formula, symmetry, method, photon energy at which the direct absorption coefficient reaches 1 μm⁻¹ [eV]
NiSrF4, I4/mcm, ML-r2SCAN+U shifted to the HSE06 gap, 6.02